# Predictions of a model fitted to DFT for known or invented materials (not simulated directly)

Na2VSe3 [P-1] / ML-r2SCAN+rVV10 / predicted least direct gap: 0.81 eV
Rb2Pd2(P2O7)F2 [Pbcn, No. 60] / ML-r2SCAN+U / predicted least direct gap: 1.90 eV
Ba3Ra3Sc4U2S9O9 [P-3m1] / ML-r²SCAN / predicted least direct gap: 1.08 eV
MgCuAlF7 [P21/c, No. 14] / ML-HSE06 / predicted least direct gap: 5.01 eV